amorphous HfSiO$_{4}$ with a crystalline Nb$_{3}$PtC$_{4}$ overlayer, with 7 interfacial O atoms per nm² by ML-r2SCAN (remark: a learned potential made the glass; this method failed a lab check) -> WF_eff 4.73 eV
Sn3Tl on amorphous SiO2 by ML-r2SCAN (remark: a learned potential made the glass; this method failed a lab check) -> WF_eff 3.95 eV
TiSi on amorphous HfO2 with 2 O/nm² between them by ML-r2SCAN (remark: a learned potential made the glass; this method failed a lab check) -> WF_eff 3.92 eV
amorphous Al$_{2}$O$_{3}$ with a Cr$_{3}$Ca overlayer, with 2 interfacial O atoms per nm² by ML-r2SCAN (remark: a learned potential made the glass; this method failed a lab check) -> WF_eff 3.30 eV